Output of a DFT surrogate for materials that may not exist:

Task: estimate the ML-r²SCAN result for Ca5RhGa4 [P4/mmm].
Answer: bulk-to-shear modulus ratio 1.79

Task: estimate the ML-PBEsol result for DySb (dysprosium monoantimonide) [Fm-3m].
Answer: Young's modulus of elasticity 103 GPa

Q: What does ML-HSE06 give for Sr₂BiBO₆ [P2₁/c]?
A: The predicted band gap with SOC is 2.82 eV.

Task: estimate the ML-r²SCAN result for MgZr₃Al₇Ga₂Au₁₀ [Immm].
Answer: magnetization M 0.000 μB/atom

Q: What does ML-r2SCAN + SOC give for Cs₄K₃Ni₂F₁₁ [I4/mmm]?
A: The valence-band linear Rashba/Dresselhaus spin-splitting coefficient is 0.0000 eV Å.

Task: estimate the ML-r2SCAN+rVV10 result for TaON [Pca21].
Answer: Young's modulus of elasticity 353 GPa

Task: estimate the ML-r2SCAN shifted to the HSE06 gap result for ScTaO₄ (scandium orthotantalate) [P2₁/c].
Answer: real refractive index (589 nm) 2.18

Q: What does ML-r²SCAN give for Ni₃Pt₂Zn₂ [C2/m]?
A: The width of the hyperbolic frequency range is 0.000 eV.

Task: estimate the ML-r2SCAN+U result for Fe₃Sb₇O₁₄Br₂ [R3].
Answer: fractional change in magnetic moment per fractional change in volume 0.04

Q: What does ML-r²SCAN give for MgCo₂P₂ [I4/mmm]?
A: The imaginary part of the interband dielectric function at 1.5 eV is 17.2.

Q: What does ML-r²SCAN give for Nd₂SiGeS₂O₅ [Cc]?
A: The vibrational Helmholtz energy A_vib at 200 K is 53.2 meV atom⁻¹.

Q: What does ML-r²SCAN give for Sr₂Pd₂Ag₂Al₃ [I-43m]?
A: The Debye sound velocity vD is 2.38 km s⁻¹.

Task: estimate the ML-r²SCAN result for Ca2Pd3RuGe4 [P-4m2].
Answer: imaginary part of the interband dielectric function at 1 eV 37.1

Task: estimate the ML-r²SCAN result for Ni₄AuIn [F-43m].
Answer: small-sphere absorption in water over the 700–1350 nm range 4.51 μm²/μm³

Q: What does ML-r²SCAN give for Dy₂Ba₂O₅ [Pnma] (remark: 4f levels left out)?
A: The predicted band gap with SOC is 3.01 eV.

Q: What does ML-r²SCAN give for Nd₃BeCrS₇ [P6₃] (at 300 kelvin)?
A: The median free path of the heat carriers is 46 nm.